# Output of a DFT surrogate for materials that may not exist (not calculations)

When monoclinic Ba5Gd2Hg3Pd7O21 in C2/m is calculated with ML-r2SCAN, the bulk modulus B is 107 GPa.
We ran ML-r2SCAN+rVV10 on bilayer Zn(ORb)2 (remark: this method failed a lab check) and found that its work of separation is 0.336 J m⁻².
We ran ML-r2SCAN+U on trigonal Sc4Ti2Al3CrCu2O14 in P3c1 and found that its bulk modulus B is 184 GPa.
We ran ML-r2SCAN+rVV10 on cubic Si7GeC8 in Fm-3m and found that its bulk modulus B is 250 GPa.
We ran ML-r2SCAN on orthorhombic NiGeO3 in C222 and found that its electronic contribution to the dielectric constant from r2SCAN is 3.90.
When triclinic CaHo2Al12W4O34 in P1 is calculated with ML-r2SCAN, the effective hole mass is 7.9 mₑ.
We ran ML-r2SCAN+U on monoclinic Sr2NiPtO6 in P21/c and found that its E_f is -1.83 eV per atom.
When amorphous Cu48Si36B16 is calculated with ML-r2SCAN (remark: a learned potential made the glass), the energy of formation ΔEf is 0.20 eV per atom.
When monoclinic C6H5O4N3 in P21/c is calculated with ML-r2SCAN, the electronic contribution to the dielectric constant from r2SCAN is 3.12.
We ran ML-r2SCAN on monoclinic Hf2Mo2C3 in C2/m and found that its free-carrier plasma frequency is 4.02 eV.
When a ScIr2/Si (100) Schottky contact is calculated with ML-r2SCAN with HSE06 band edges (remark: this method failed a lab check), the electron barrier height is 0.48 eV.
We ran ML-r2SCAN+rVV10 with HSE06 band edges on the Ca4Sb2O (001)/PbZrO3 (001) heterojunction and found that its VBM of Ca4Sb2O relative to PbZrO3 is 3.22 eV.